Predictions of a model fitted to DFT for materials that may not exist (not first-principles results):

Formula  Functional  Remark  Result
amorphous As50Ga11Se39  ML-r²SCAN+D3  a learned potential made the glass  predicted band gap (tail states excluded) 1.47 eV
silicon tantalum oxide glass (Ta/(Si+Ta) = 0.24)  ML-HSE06  a learned potential made the glass  predicted band gap E_g including band-tail states 5.42 eV
silicon yttrium oxide glass (Y/(Si+Y) = 0.07)  ML-r²SCAN  a learned potential made the glass  predicted band gap E_g including band-tail states 5.12 eV
amorphous As40Te34Se26  ML-HSE06  a learned potential made the glass  predicted band gap (tail states excluded) 1.62 eV
amorphous Si50Mg39Al7La4 oxide  ML-r²SCAN  a learned potential made the glass  predicted band gap E_g including band-tail states 4.29 eV
Y-Si-Al-Ti-O-N glass (cation ratio Y:Si:Al:Ti = 45:39:12:4, N/(N+O) = 0.22)  ML-r²SCAN  a learned potential made the glass  predicted band gap E_g including band-tail states 3.07 eV
Mg-Si-Sc-O-N glass (cation ratio Mg:Si:Sc = 41:35:24, N/(N+O) = 0.2)  ML-HSE06  a learned potential made the glass  predicted band gap E_g including band-tail states 4.31 eV
Ga–Ge–As–Te–Se glass (16 at.% Ga, 15 at.% Ge, 8 at.% As, 34 at.% Te and 27 at.% Se)  ML-HSE06  a learned potential made the glass  predicted band gap (tail states excluded) 1.64 eV
Si-Y-Mg-O-N glass (cation ratio Si:Y:Mg = 73:22:5, N/(N+O) = 0.38)  ML-r²SCAN  a learned potential made the glass  predicted band gap E_g including band-tail states 3.55 eV
amorphous Ge16Sb14S70  ML-r²SCAN+D3  a learned potential made the glass  predicted band gap (tail states excluded) 2.11 eV
Si-Sc-Al-Ti-O-N glass (cation ratio Si:Sc:Al:Ti = 33:30:28:9, N/(N+O) = 0.25)  ML-HSE06  a learned potential made the glass  predicted band gap E_g including band-tail states 3.69 eV
Si-Ta-O-N glass (cation ratio Si:Ta = 85:15, N/(N+O) = 0.4)  ML-r²SCAN  a learned potential made the glass  predicted band gap E_g including band-tail states 2.34 eV
amorphous Si52Sr31Mg10Ta7 oxide  ML-r²SCAN  a learned potential made the glass  predicted band gap E_g including band-tail states 4.29 eV
amorphous Pt54Sr46 oxide  ML-r²SCAN  a learned potential made the glass  predicted band gap E_g including band-tail states 2.66 eV
Ge–As–S glass (24 at.% Ge, 14 at.% As and 62 at.% S)  ML-HSE06  a learned potential made the glass  predicted band gap (tail states excluded) 2.87 eV
amorphous Ge22Se78  ML-HSE06  a learned potential made the glass  predicted band gap (tail states excluded) 2.39 eV
amorphous Sb86Ti14 oxide  ML-HSE06  a learned potential made the glass  predicted band gap E_g including band-tail states 3.55 eV
Si-Al-Sc-O-N glass (cation ratio Si:Al:Sc = 91:6:3, N/(N+O) = 0.09)  ML-HSE06  a learned potential made the glass  predicted band gap E_g including band-tail states 5.17 eV
amorphous Sb90La10 oxide  ML-HSE06  a learned potential made the glass  predicted band gap E_g including band-tail states 3.54 eV
Ga–Si–Sb–Se glass (66 at.% Ga, 10 at.% Si, 3 at.% Sb and 21 at.% Se)  ML-HSE06  a learned potential made the glass  predicted band gap (tail states excluded) 1.85 eV
amorphous Al44Mg42Si9Ti5 oxide  ML-HSE06  a learned potential made the glass  predicted band gap E_g including band-tail states 4.76 eV
ScSiOx glass (Sc:Si = 60:40)  ML-r²SCAN  a learned potential made the glass  predicted band gap E_g including band-tail states 4.27 eV
Si-Sc-O-N glass (cation ratio Si:Sc = 94:6, N/(N+O) = 0.12)  ML-r²SCAN  a learned potential made the glass  predicted band gap E_g including band-tail states 3.79 eV
silicon titanium oxide glass (Ti/(Si+Ti) = 0.33)  ML-r²SCAN  a learned potential made the glass  predicted band gap E_g including band-tail states 3.46 eV